Machine-learning estimates, not calculations

Pm-3m CoGa(110) on Pn-3m SiC2N4(110) by ML-estimated r2SCAN+rVV10 (remark: this method failed a lab check: work of separation) → interfacial work of separation 0.44 J m-2
NbIr(101)/SrRuO3(010) junction by ML-estimated r2SCAN+rVV10 → interfacial work of separation 4.01 J m-2
RbO(013)/SrMg2Sb2(0001) junction by ML-estimated r2SCAN+rVV10 → interfacial work of separation 0.39 J m-2
LiTaO3(10−10)/Ag(001) interface by ML-estimated r2SCAN+rVV10 (remark: this method failed a lab check: a work of adhesion's change between two substrates) → interfacial work of separation 0.63 J m-2